## YLu4In2 [P42/mnm]
ML-r²SCAN results
imaginary part of the dielectric constant due to interband transitions at 1 eV: 35.1

## Ca3Al4Si6 [P-3m1]
ML-r²SCAN results
imaginary part of the dielectric constant due to interband transitions at 1 eV: 4.35

## Nb3NMo8 [Immm]
ML-r²SCAN results
imaginary part of the dielectric constant due to interband transitions at 1 eV: 43.7

## ZrFe12Al3 [P4/mbm]
ML-r²SCAN results
imaginary part of the dielectric constant due to interband transitions at 1 eV: 44.9